A fitted model's guesses (not simulated directly)

With ML-DFT-r2SCAN, we obtain for amorphous Y20P23N57 (at.%) (remark: a learned potential made the glass; the modulus is about 15% above a fully relaxed glass's) a Young's modulus of 128 GPa. With ML-DFT-r2SCAN, we obtain for amorphous W65Cu23Hf12 (at.%) (remark: a learned potential made the glass; the modulus is about 15% above a fully relaxed glass's) a Young's modulus of 169 GPa. Calculations on amorphous (In2O3)0.378(ZnO)0.281(SnO2)0.237(Ga2O3)0.104 with ML-r²SCAN+rVV10 (remark: a learned potential made the glass) yield a Young's modulus of 110 GPa. With ML-r²SCAN+rVV10, we obtain for amorphous (La2O3)0.53(Ta2O5)0.28(Nb2O5)0.19 (remark: a learned potential made the glass) a Young's modulus of 82 GPa. Calculations on amorphous Fe44Zr34Hf22 (at.%) with ML-DFT-r2SCAN (remark: a learned potential made the glass; the modulus is about 15% above a fully relaxed glass's) yield a Young's modulus of 83 GPa. With ML-r²SCAN+rVV10, we obtain for amorphous Hf47La46Ni7 oxide (remark: a learned potential made the glass) a Young's modulus of 105 GPa. Calculations on amorphous WO1.41N1.06 with ML-r²SCAN+rVV10 (remark: a learned potential made the glass) yield a Young's modulus of 95 GPa. With ML-r²SCAN+rVV10, we obtain for amorphous B66Al19Si15 oxide (remark: a learned potential made the glass) a Young's modulus of 40.8 GPa. Calculations on amorphous (SnO2)0.709(ZrO2)0.201(In2O3)0.058(ZnO)0.032 with ML-r²SCAN+rVV10 (remark: a learned potential made the glass) yield a Young's modulus of 127 GPa. With ML-r²SCAN+rVV10, we obtain for amorphous B58Y27Sr8Mg7 oxide (remark: a learned potential made the glass) a Young's modulus of 76 GPa. With ML-r²SCAN+rVV10, we obtain for amorphous (Ta2O5)0.418(HfO2)0.525(ZrO2)0.057 (remark: a learned potential made the glass) a Young's modulus of 110 GPa. With ML-DFT-r2SCAN, we obtain for amorphous Zr3B91P6 (at.%) (remark: a learned potential made the glass; the modulus is about 15% above a fully relaxed glass's) a Young's modulus of 230 GPa. Calculations on amorphous Ga9As24Sb37Se30 (at.%) with ML-r²SCAN+rVV10 (remark: a learned potential made the glass) yield a Young's modulus of 28.9 GPa. Calculations on amorphous Ni65W22Hf13 with ML-DFT-r2SCAN (remark: a learned potential made the glass; the modulus is about 15% above a fully relaxed glass's) yield a Young's modulus of 150 GPa. Calculations on amorphous Ge56As13Te31 with ML-r²SCAN+rVV10 (remark: a learned potential made the glass) yield a Young's modulus of 40.2 GPa. Calculations on amorphous Y43Al43Hf14 oxynitride with 37% N with ML-r²SCAN+rVV10 (remark: a learned potential made the glass) yield a Young's modulus of 133 GPa.